Calculated results with some random noise added

[approximate HSE06] monoclinic HfO2 in P21/c, S at an O site paired with Ta on the Hf site (remark: the host may rearrange around S_O–Ta_Hf(+7); S_O–Ta_Hf(+7) may not be converged; S_O–Ta_Hf(+5) may not be converged; the host may rearrange around S_O–Ta_Hf(+5); a level of S_O–Ta_Hf may be missing): transition level above valence band (+7/+5) = 0.82 eV
[approximate HSE06] β-Ga2O3 in C2/m, first-neighbour pair formed by Mg occupying one Ga site and Al on the Ga sublattice: energy gain upon Al_Ga(0) + Mg_Ga(+1) → Al_Ga–Mg_Ga(+1) = -0.1 eV
[approximate HSE06] cubic diamond (C), vacancy of C next to interstitial H: binding energy for E_F pinned at mid-gap = 6.42 eV
[approximate HSE06] wurtzite GaN, In at a site normally held by Ga paired with Cd substituting for Ga at nearest-neighbour distance: binding energy of the +1 complex = -0.2 eV
[approximate HSE06] Si-I, As_Si substitutional defect immediately neighbouring Pt substituting for Si: binding energy with the Fermi level at mid-gap = 0.34 eV
[approximate HSE06] theta-Al2O3, V_Al-V_O pair: transition level for +1/0 relative to the VBM = 0.78 eV
[approximate HSE06] ZrSiO4 in I41/amd, V_O-V_Zr pair (remark: the host may rearrange around v_O–v_Zr(+3); v_O–v_Zr(+3) may not be converged; the host may rearrange around v_O–v_Zr(+2); v_O–v_Zr(+2) may not be converged): CBM-referenced depth of ε(+3/+2) = 5.8 eV
[approximate HSE06] GaP in F-43m, Ni in interstitial configuration with charge 0, zinc-blende: migration barrier (in all three dimensions) = 0.58 eV
[approximate HSE06] cubic BAs in F-43m, Be on B's site next to Be on B's site: transition level above valence band (0/-1) = -0.42 eV
[approximate HSE06] quartz (SiO2) in P3221, complex of a C_Si substitution and a Li atom at an interstitial site (remark: C_Si–Li_i can rearrange into a lower defect): transition level for 0/-1 relative to the VBM = 6.34 eV
[approximate HSE06] β-Si3N4, P at a site normally held by Si with Ge substituting for Si as its nearest neighbour (remark: Ge_Si–P_Si(-3) has rearranged away from the named sites; some electrons of Ge_Si–P_Si(-3) may be the host's own; Ge_Si–P_Si(-5) has rearranged away from the named sites; some electrons of Ge_Si–P_Si(-5) may be the host's own; Ge_Si–P_Si(-5) may not be converged): ε(-3/-5) above the valence band maximum = 5.72 eV
[approximate HSE06] 2H-WSe2 in P63/mmc, selenium vacancy paired with a V_W vacancy: binding energy (positive if they attract) (v_Se(0) + v_W(0) → v_Se–v_W(0)) = 2.17 eV
[approximate r2SCAN] zinc-blende GaSb, Pt interstitial, q = 0: migration barrier (in all three dimensions) = 0.68 eV
[approximate HSE06] wurtzite AlN, complex of an Y_Al substitution and Zr in place of one Al atom: pair binding energy (Y_Al(0) + Zr_Al(+1) → Y_Al–Zr_Al(+1)) = -0.06 eV
[approximate HSE06] h-BN, complex of a N_B substitution and a vacancy on the B site (remark: the host may rearrange around N_B–v_B(-3); N_B–v_B(-3) may not be converged; v_B(-3) may not be converged; v_B can rearrange into a lower defect): complex binding energy for total charge -3 = 1.09 eV
[approximate HSE06] 3C-SiC, complex of the C vacancy and interstitial H: stabilization energy of the pair in v_C(+1) + H_i(-1) → v_C–H_i(0) = 2.09 eV
[approximate HSE06] monoclinic ZrO2, gallium atom occupying a zirconium site paired with niobium replacing a zirconium atom: transition level for -1/-2 relative to the VBM = 4.71 eV
[approximate r2SCAN] HfSiO4 in I41/amd, interstitially diffusing In with charge +3, zircon-type: activation energy for migration (along [0 0 1]) = 0.1 eV
[approximate HSE06] rutile SnO2 in P42/mnm, 1NN complex of Al on the Sn sublattice with Zn substituting for Sn (remark: the host may rearrange around Al_Sn–Zn_Sn(0)): energy released by the reaction Al_Sn(0) + Zn_Sn(0) → Al_Sn–Zn_Sn(0) = 1.36 eV
[approximate HSE06] cubic Y2O3, Ca on Y's site (remark: the host may rearrange around Ca_Y(+1)): +1/0 thermodynamic level below the CBM = 5.64 eV
[approximate HSE06] bixbyite In2O3, Mo on In's site next to Zr on In's site: position of the +4/+3 level above the VBM = 1.01 eV
[approximate HSE06] hexagonal La2O3 in P-3m1, N on O's site next to a vacancy of O (remark: the host may rearrange around N_O(+2); a level of N_O–v_O may be missing): binding energy (positive if they attract) (N_O(+2) + v_O(+2) → N_O–v_O(+4)) = -0.38 eV
[approximate HSE06] HfZrO4 in Pc, vacant O site in the first coordination shell of a single O vacancy, an ordered alloy: neutral-state association energy = 0.09 eV
[approximate HSE06] zinc-blende GaAs, nearest-neighbour configuration of a single Ga vacancy and S at a site normally held by As (remark: v_Ga can rearrange into a lower defect): energy gain upon S_As(+1) + v_Ga(-2) → S_As–v_Ga(-1) = 1.32 eV